Surrogate-model predictions

crystal; functional; work of separation per unit area [J m-2]
hexagonal BaAg5 (11-21) on a tetragonal InBi (102) substrate; ML-predicted r²SCAN+rVV10; 1.08